Surrogate-model predictions for materials that may not exist (not calculations)

compound & space group & system & method & IP [eV] \\
\hline
CaCoO6Te (001) surface & C2 & from the bulk band edges & ML-HSE06 & 5.66 \\
Ba3NbP3O & Pnma & (001) surface, from the bulk band edges & ML-r2SCAN+rVV10 & 3.32 \\